# Machine-learning estimates for materials that may not exist

crystal  theory  remark  estimated Tauc band gap [eV]
amorphous In–Ge–Te–Se (6 at.% In, 32 at.% Ge, 8 at.% Te and 54 at.% Se)  ML-r²SCAN with HSE06's shift  a learned potential made the glass; this method failed a lab check  1.2
amorphous Zn–Te–Se (9 at.% Zn, 12 at.% Te and 79 at.% Se)  ML-r²SCAN with HSE06's shift  a learned potential made the glass; this method failed a lab check  1.1
amorphous As–Te–S (21 at.% As, 45 at.% Te and 34 at.% S)  ML-r²SCAN with HSE06's shift  a learned potential made the glass; this method failed a lab check  0.8
amorphous Ge–Te–Se (34 at.% Ge, 13 at.% Te and 53 at.% Se)  ML-r²SCAN with HSE06's shift  a learned potential made the glass; this method failed a lab check  1.2
amorphous Mg0.36Al0.32Sc0.32Ox  ML-r²SCAN with HSE06's shift  a learned potential made the glass; this method failed a lab check  5.5
amorphous As–Sb–Se (35 at.% As, 22 at.% Sb and 43 at.% Se)  ML-r²SCAN with HSE06's shift  a learned potential made the glass; this method failed a lab check  1.1
amorphous HfScOx (Hf:Sc = 88:12)  ML-r²SCAN with HSE06's shift  a learned potential made the glass; this method failed a lab check  5.5
amorphous Y-Te-O-N (cation ratio Y:Te = 85:15, N/(N+O) = 0.33)  ML-r²SCAN with HSE06's shift  a learned potential made the glass; this method failed a lab check  3.1
amorphous Hf-Mg-Al-O-N (cation ratio Hf:Mg:Al = 40:37:23, N/(N+O) = 0.5)  ML-r²SCAN with HSE06's shift  a learned potential made the glass; this method failed a lab check  3.6
amorphous Si-Zr-B-O-N (cation ratio Si:Zr:B = 88:7:5, N/(N+O) = 0.07)  ML-r²SCAN with HSE06's shift  a learned potential made the glass; this method failed a lab check  5.6
amorphous Ga-La-Zr-O-N (cation ratio Ga:La:Zr = 61:34:5, N/(N+O) = 0.43)  ML-r²SCAN with HSE06's shift  a learned potential made the glass; this method failed a lab check  3.1
amorphous TeZnOx (Te:Zn = 87:13)  ML-r²SCAN with HSE06's shift  a learned potential made the glass; this method failed a lab check  3.6
amorphous Li–Te (14 at.% Li and 86 at.% Te)  ML-r²SCAN with HSE06's shift  a learned potential made the glass; this method failed a lab check  0.6
amorphous Bi44Ga28Se28  ML-r²SCAN with HSE06's shift  a learned potential made the glass; this method failed a lab check  0.6
amorphous Sc54Ta46 oxide  ML-r²SCAN with HSE06's shift  a learned potential made the glass; this method failed a lab check  4.9
amorphous Si0.47La0.38Al0.15Ox  ML-r²SCAN with HSE06's shift  a learned potential made the glass; this method failed a lab check  6.4